Estimates, from a fitted model

Columns: ML-estimated highest optical phonon frequency [cm⁻¹]; ML-estimated linear thermal expansion coefficient [10⁻⁶/K]; ML-estimated bulk modulus [GPa]; ML-estimated shear modulus [gigapascals]
Si3La4O12: 970 8 119 56
Rb2KIn0.92Ce0.08F6: 500 24 35.1 16.7
Ti4Ca4LiSr2H29: 1700 15 46.5 34.9
MoCoZrO6: 860 9 135 54
CaK2Cl4: 250 31 20.5 10.3
Ce2Cl5.5F0.5O19: 1200 29 24.1 11.9
Sm2Ir1.96Ru0.04O7: 660 7.0 200 74
Ti(RuSb3)4: 260 11 105 56
In0.78Ga0.22As: 240 5.7 61 31.4
ZrLi2Br2F16: 680 34 15.7 11.0
BaPdF6 (barium hexafluoropalladate): 590 19 46.2 21.3
AgLiS4: 490 20 33.3 13.8
Nb2Ti4O13: 870 6.4 183 94
Ca0.25Sm0.75: 130 16 26.1 14.0
Cs2MoPdF10: 730 25 18.5 8.7
Cu3Au0.25Al0.75: 330 16 140 51